Throughout this document, values are a machine-learned model's estimates of what the named functional would produce, not calculations or measurements. Some random noise has been added.

Entry for a monovacancy with four As substituted in its first shell in α-Ge after capturing one Pt atom in an interstitial position: estimated HSE06 trap binding energy (last interstitial only, all species neutral, positive if trapped) = 2.64 eV.
For the binding energy (neutral pair from neutral constituents, positive = bound) for a pair made of a Sr substitutional on Ge and a Zr substitutional on Si in zinc-blende SiGe (ordered alloy structure), the estimated HSE06 value is about 2.5 eV.
Estimated HSE06 predicts the trap binding energy (last interstitial only, all species neutral, positive if trapped) for an interstitial Zr atom bound to a monovacancy with one B substituted in its first shell in diamond-cubic Ge (Fd-3m) to be 4.4 eV.
Note that the estimated r2SCAN+rVV10 relaxed interfacial work of separation for a layer of Al(111) on a substrate of Nb-terminated NbB2(0001) (aluminium diboride structure) with 5.2e14 atoms/cm² of Cr sandwiched between them (remark: this method has passed no lab check, and failed one on pairs that react) is about 4.1 J/m².
Evaluating the binding energy E<sub>b</sub> (positive = bound) for neutral defects for the (Cr<sub>In</sub> + F<sub>i</sub>) complex in cubic diindium trioxide with estimated HSE06 gives about 2.0 eV.
At the estimated HSE06 level, the binding energy (positive if they attract) (between neutral defects) for interstitial Co next to interstitial Ni in 4H-SiC (P63mc) is about 1.5 eV.
Checked the estimated r2SCAN interfacial segregation energy for the Ga_Si substitutional defect at the interface of SiGe(001) with an overlayer of YCu2 (remark: an idealized interface) and got -0.7 eV.
At the estimated r2SCAN level, the interface segregation energy for Au3Cu (relaxed from COD 1510492) on Si(001) with an interstitial F atom at the interface (remark: an idealized interface) is about -0.8 eV.
The short answer is that the estimated r2SCAN minimum segregation energy (interface minus semiconductor interior, at the most favourable site) for interstitial Ni located at the Ge(111)/Nb (bcc) boundary (remark: an idealized interface) is -2.2 eV.
For interstitial Al next to interstitial Cu in diamond cubic Si (Fd-3m), the estimated HSE06 binding energy of the complex for neutral defects (> 0 is attractive) is 0.7 eV.
When the dopant-decorated vacancy Se2Sn2V in diamond cubic Si (Fd-3m) (remark: all defects neutral) is treated with estimated HSE06, the cumulative binding energy is about 6.7 eV.
For reference, the estimated HSE06 E_bind for neutral defects (> 0 is attractive) for the (Bi_Se + Mo_W) complex in 2H-tungsten(IV) selenide is about 0.7 eV.
In the estimated HSE06 description of the (Ge(In)–Ta(i)) defect complex in CuAu-I ordered InGaAs2 (P-4m2, an ordered alloy), the binding energy E_b (positive if bound) for neutral pair from neutral constituents is -0.1 eV.
Going by estimated HSE06, the total cluster binding energy for a dopant-vacancy complex of composition SnSV in Si-I (remark: all defects neutral) should be about 4.0 eV.
Applied to a single Al atom replacing Ge at the VSi2/Ge(111) interface (remark: an idealized interface), estimated r2SCAN gives the segregation energy (best interface site versus semiconductor bulk, negative values favour pile-up) as -0.8 eV.
Next is Cr on Si's site next to Mn on Si's site in diamond cubic Si (Fd-3m), where estimated HSE06 puts the binding energy (positive if they attract) (between neutral defects) at 2.11 eV.
